{"compound": "ZrTi₂O₆", "space_group": "C2/c", "system": "(111̄) slab", "method": "ML-r2SCAN", "position of filled surface states above the valence band edge [eV]": 0.215}
{"compound": "La₂Pt₇CoP₃", "space_group": "I4̄m2", "method": "ML-r2SCAN", "CIELAB lightness L*": 75.8}
{"compound": "LuNiAl₂", "space_group": "Cmcm", "method": "ML-r2SCAN", "density of states at the Fermi level [per eV per atom]": 0.354}
{"compound": "Sr9Cu4NiAgPd4", "space_group": "C2/m", "method": "ML-r2SCAN", "largest principal plasma frequency [eV]": 3.17}